Estimated by a model fitted to DFT

formula	system	theory	binding energy (positive if they attract) (Na_Hf(-3) + Si_Hf(0) → Na_Hf–Si_Hf(-3)) [eV]
monoclinic HfO2	Na_Hf substitutional defect next to Si occupying one Hf site	estimated HSE06	1.05